These calculated values have been blurred a little, so none is exact.

The approximate DFT (r2SCAN) prediction for the upper bound to the energy barrier for migration in three dimensions of interstitial Zr (Zr<sub>i</sub>) diffusion in zircon-type HfSiO<sub>4</sub> (charge state +4) is about 2.07 eV.
System: interstitial As (As<sub>i</sub>) diffusion in β-Si<sub>3</sub>N<sub>4</sub> (charge state -1); functional: approximate DFT (r2SCAN); migration barrier along [0 0 1]: about 0.1 eV.
Approximate hybrid DFT (HSE06) puts the complex binding energy for (Mg<sub>Si</sub>-P<sub>Si</sub>)<sup>×</sup> formed from Mg<sub>Si</sub>′ + P<sub>Si</sub><sup>•</sup> (positive means attraction) for Mg on Si's site next to P on Si's site in beta-Si3N4 (P63/m) at 1.25 eV.
With exchange and correlation described by approximate DFT (r2SCAN), the highest transition state energy for dopant hopping for vacancy-mediated Cd diffusion on the Mg sublattice in magnesium oxide MgO (charge state -2) is about 1.7 eV.
For the highest transition state energy for dopant hopping of vacancy-mediated Zn diffusion on the Al sublattice in θ-Al<sub>2</sub>O<sub>3</sub> (charge state -4) (remark: The guest and the vacancy have formal charges of one sign, so they may repel, and be kept together only by the definition), approximate hybrid DFT (HSE06) yields about 1.82 eV.
